Surrogate-model predictions

With ML-predicted r2SCAN+rVV10, we obtain for orthorhombic ScSi(010)/AlB2-type ThNi<sub>2</sub>(10-11) a work of separation per unit area of 2.44 J/m2.
With ML-predicted r2SCAN+rVV10, we obtain for Cmcm LaRh(010) on P4/nmm CuMnAs(001) a work of separation per unit area of 2.39 J/m2.
Calculations on bcc Nb(100)/tetragonal K<sub>2</sub>HgO<sub>2</sub>(001) with ML-predicted r2SCAN+rVV10 (remark: this method failed a lab check: work of separation) yield a work of separation per unit area of 3.04 J/m2.
With ML-predicted r2SCAN+rVV10, we obtain for Cmcm TiSi2(021) on F-43m BeTe(110) (remark: this method failed a lab check: work of separation) a work of separation per unit area of 0.67 J/m2.
Calculations on bcc Nb(100)/L10 MnPt(101) with ML-predicted r2SCAN+rVV10 yield a work of separation per unit area of 3.75 J/m2.
With ML-predicted r2SCAN+rVV10, we obtain for P42/mnm V8N(110) on Fd-3m Ge(100) (remark: this method failed a lab check: work of separation) a work of separation per unit area of 3.35 J/m2.
With ML-predicted r2SCAN+rVV10, we obtain for cubic YB<sub>12</sub>(100)/layered antiperovskite Na<sub>4</sub>OI<sub>2</sub>(001) (remark: this method failed a lab check: work of separation) a work of separation per unit area of 0.31 J/m2.
With ML-predicted r2SCAN+rVV10, we obtain for I4/mcm RbN3(001) on F-43m ZnTe(100) a work of separation per unit area of 0.9 J/m2.
With ML-predicted r2SCAN+rVV10, we obtain for hexagonal Co(0001)/rutile RuO<sub>2</sub>(100) a work of separation per unit area of 3.05 J/m2.
With ML-predicted r2SCAN+rVV10, we obtain for cubic CoAl(110)/cubic CdS(110) (remark: this method failed a lab check: work of separation) a work of separation per unit area of 1.7 J/m2.
With ML-predicted r2SCAN+rVV10, we obtain for Im-3m Na(111) on P63/m Si3N4(10-10) (remark: this method failed a lab check: work of separation) a work of separation per unit area of 1.69 J/m2.
With ML-predicted r2SCAN+rVV10, we obtain for cubic YSb(100)/tetragonal LaOF(100) (remark: this method failed a lab check: work of separation) a work of separation per unit area of 0.73 J/m2.
Calculations on Fm-3m Co2FeGa(100) on P63/mmc Pt2Si3(0001) with ML-predicted r2SCAN+rVV10 yield a work of separation per unit area of 3.52 J/m2.
Calculations on Pm-3m BaNbO3(100) on P-4m2 InGaAs2(001) [zincblende (100)] with ML-predicted r2SCAN+rVV10 (remark: this method failed a lab check: work of separation) yield a work of separation per unit area of 1.43 J/m2.
With ML-predicted r2SCAN+rVV10, we obtain for β-Mo<sub>2</sub>N(100)/orthorhombic Ni<sub>2</sub>Ge(101) a work of separation per unit area of 3.7 J/m2.
Calculations on Fm-3m Th(111) on P63/mmc Sc2O2S(0001) with ML-predicted r2SCAN+rVV10 (remark: this method failed a lab check: work of separation) yield a work of separation per unit area of 1.82 J/m2.
With ML-predicted r2SCAN+rVV10, we obtain for rhombohedral Bi(0001)/orthorhombic BaSi<sub>2</sub>O<sub>5</sub>(100) (remark: this method failed a lab check: work of separation) a work of separation per unit area of 0.25 J/m2.
Calculations on rock-salt MgO(100)/cubic PbTe(100) with ML-predicted r2SCAN+rVV10 yield a work of separation per unit area of 0.38 J/m2.
Calculations on Ce(111)/Ta-terminated Ta<sub>2</sub>N(0001) with ML-predicted r2SCAN+rVV10 (remark: this method has passed no lab check, and failed one on pairs that react) yield an interface separation energy of 3.48 J/m2.
Calculations on bcc Mo(100)/fcc Cu(111) with ML-predicted r2SCAN+rVV10 yield a work of separation per unit area of 3.68 J/m2.
With ML-predicted r2SCAN+rVV10, we obtain for tetragonal SrGa<sub>4</sub>(112)/bcc V(110) a work of separation per unit area of 2.87 J/m2.
With ML-predicted r2SCAN+rVV10, we obtain for monoclinic TaSb<sub>2</sub>(001)/rhombohedral MgB<sub>9</sub>N(10-11) (remark: this method failed a lab check: work of separation) a work of separation per unit area of 3.31 J/m2.
Calculations on cubic YMg(100)/tetragonal TiH<sub>2</sub>(101) with ML-predicted r2SCAN+rVV10 yield a work of separation per unit area of 2 J/m2.
Calculations on Bi(0001)/Sr<sub>2</sub>TiO<sub>4</sub>(001) with ML-predicted r2SCAN+rVV10 (remark: this method failed a lab check: a work of adhesion's change between two substrates) yield an interface separation energy of 0.36 J/m2.